Estimated by a model fitted to DFT

InGaZnO4 (P2/m), Sb_In-Be_i complex, an ordered alloy by ML-predicted HSE06 -> fixed-charge binding energy for Sb_In(+2) + Be_i(+2) + 2 e⁻ → Sb_In–Be_i(+2) -0.75 eV
zinc-blende GaAs, Ba on Ga's site next to F on As's site by surrogate HSE06 -> binding energy (positive if they attract) (Ba_Ga(-1) + F_As(+2) → Ba_Ga–F_As(+1)) 2.15 eV
diamond cubic Si (Fd-3m), extra Mn atom between lattice sites immediately neighbouring Si at an interstitial site by ML-HSE06 -> pair binding energy for a Fermi level at mid-gap 2.13 eV
α-Al2O3, Ca on Al's site next to interstitial F by ML-predicted HSE06 -> binding energy, neutral complex from neutral partners 1.33 eV